Approximate values from a learned model for real and hypothetical materials.

We ran ML-r²SCAN on Sr4Co5Ge3 (Cc) and found that its plasma frequency is 1.4 eV.